Machine-learning estimates for real and hypothetical materials (not calculations):

Calculations on Fm-3m LaS(100) deposited on I4/mcm Cr5B3(001), coincidence cell 4 with ML-r2SCAN+rVV10 yield a contact potential of -2.77 eV.
Calculations on I41/amd YSi2(001) on Imm2 Ag2GeTe3(010) with ML-r2SCAN+rVV10 yield a contact potential of -0.10 eV.
Calculations on Fm-3m Pt(110) deposited on Pm-3m BaNbO3(111) with ML-r2SCAN+rVV10 yield a contact potential of 1.52 eV.
Calculations on P-421c Pd4S(001) on Fm-3m TiC(100), fit 2 with ML-r2SCAN+rVV10 yield a contact potential of 0.17 eV.
With ML-r2SCAN+rVV10, we obtain for P4/mmm MnAl(001) deposited on Pm-3m TbHg(100) a contact potential of 0.55 eV.
With ML-r2SCAN+rVV10, we obtain for Pm-3m FeRh(110) deposited on P-6m2 ZrTe(11-20) a contact potential of 1.28 eV.
Calculations on Cmcm ZrSi2(010) deposited on I4/mcm CuAl2(110) with ML-r2SCAN+rVV10 yield a contact potential of -0.19 eV.
Calculations on P-6m2 MoP(10-11) deposited on I41/amd MoB(001) with ML-r2SCAN+rVV10 yield a contact potential of -0.31 eV.
With ML-r2SCAN+rVV10, we obtain for P4/mmm FeNi(001) deposited on Fd-3m LiGa(100) a contact potential of 0.95 eV.
Calculations on Pm-3n Nb3Te(100) deposited on I4/mmm Pt2Si(101) with ML-r2SCAN+rVV10 yield a contact potential of -1.35 eV.
With ML-r2SCAN+rVV10, we obtain for Im-3m Ta(100) deposited on Pm-3n Nb3Au(110), coincidence cell 3 a contact potential of -0.18 eV.
Calculations on Im-3m W(100) deposited on I4/mcm Hf2Si(101) with ML-r2SCAN+rVV10 yield a contact potential of 0.86 eV.
Calculations on Fm-3m ThP(100) on P63/mcm Ti5Si3(10-11) with ML-r2SCAN+rVV10 yield a contact potential of -0.58 eV.
With ML-r2SCAN+rVV10, we obtain for Pm-3m Ba3SnO(100) deposited on Fm-3m Co2MnSn(100) a contact potential of -1.32 eV.
Calculations on F-43m NiMnSb(110) deposited on Fm-3m ErSb(100) with ML-r2SCAN+rVV10 yield a contact potential of 0.41 eV.
Calculations on Pnma TiSi(001) on Pm-3m ErMg(100) with ML-r2SCAN+rVV10 yield a contact potential of 0.90 eV.
Calculations on Fm-3m HoTe(100) on Immm Ti3B4(001), fit 2 with ML-r2SCAN+rVV10 yield a contact potential of -0.50 eV.
With ML-r2SCAN+rVV10, we obtain for I4/mmm MoSi2(101) deposited on Fd-3m LaRu2(100) a contact potential of 1.52 eV.
With ML-r2SCAN+rVV10, we obtain for P213 PtAl(100) on Pm-3m YbHg(100) a contact potential of 1.44 eV.
Calculations on Pnma Cr3C(010) deposited on Fddd TiSi2(001), coincidence cell 4 with ML-r2SCAN+rVV10 yield a contact potential of 0.86 eV.
With ML-r2SCAN+rVV10, we obtain for Pm-3m Ba3SnO(110) on Pmmn Cu3Al(001) a contact potential of -3.01 eV.
With ML-r2SCAN+rVV10, we obtain for Im-3m Nb(110) deposited on Fm-3m TaN(100), coincidence cell 2 a contact potential of 1.65 eV.
With ML-r2SCAN+rVV10, we obtain for Cmcm ZrSi2(021) on Fm-3m Cu(110) a contact potential of 0.40 eV.
Calculations on Fm-3m ScS(100) deposited on I4/mcm CuAl2(110) with ML-r2SCAN+rVV10 yield a contact potential of -1.76 eV.
With ML-r2SCAN+rVV10, we obtain for C2/m NbTe2(20-1) deposited on Cmcm ZrTe5(010) a contact potential of 0.49 eV.
Calculations on P-3m1 TiTe2(0001) on P63/mmc Pt2Si3(0001), fit 2 with ML-r2SCAN+rVV10 yield a contact potential of 0.64 eV.
Calculations on Fm-3m Ag(111) deposited on P6/mmm LaGa2(10-12), coincidence cell 3 with ML-r2SCAN+rVV10 yield a contact potential of 0.90 eV.
With ML-r2SCAN+rVV10, we obtain for Pm-3m TiIr3(100) deposited on Im-3m W(110) a contact potential of 0.18 eV.
With ML-r2SCAN+rVV10, we obtain for Im-3m Na(100) on P4/mcc TaTe4(100) a contact potential of -2.27 eV.
With ML-r2SCAN+rVV10, we obtain for P4/nmm TaMoN(001) on I4/m Ti5Se4(100) a contact potential of -0.85 eV.
Calculations on P4/mmm MnPt(001) on Fm-3m Fe3Si(100) with ML-r2SCAN+rVV10 yield a contact potential of 0.48 eV.
With ML-r2SCAN+rVV10, we obtain for Pm-3m Ti3AlC(100) deposited on Pm-3m ErMg(110) a contact potential of 0.57 eV.